Machine-learning estimates for real and hypothetical materials:

compound  method  remark  formation energy per atom [eV/atom]
glassy (TiO$_{2}$)$_{0.895}$(Nb$_{2}$O$_{5}$)$_{0.105}$  ML-r2SCAN+rVV10  a learned potential made the glass  -3.20
amorphous Sc60Mg40 oxide  ML-r2SCAN+rVV10  a learned potential made the glass  -3.44
glassy Si$_{26}$C$_{62}$N$_{12}$ (at.%, 2.397 g/cm3)  ML-r2SCAN+rVV10  a learned potential made the glass  0.26
glassy Mo$_{50}$W$_{5}$B$_{45}$  ML-DFT (r2SCAN)  a learned potential made the glass  -0.09
glassy Ge$_{43}$Si$_{5}$Sb$_{18}$S$_{34}$  ML-r2SCAN+rVV10  a learned potential made the glass  -0.10
amorphous Hf49K32P19 oxide  ML-r2SCAN+rVV10  a learned potential made the glass  -3.17
glassy (WO$_{3}$)$_{0.78}$(HfO$_{2}$)$_{0.22}$  ML-r2SCAN+rVV10  a learned potential made the glass  -2.51
glassy (TeO$_{2}$)$_{0.834}$(Nb$_{2}$O$_{5}$)$_{0.07}$(ZrO$_{2}$)$_{0.096}$  ML-r2SCAN+rVV10  a learned potential made the glass  -1.57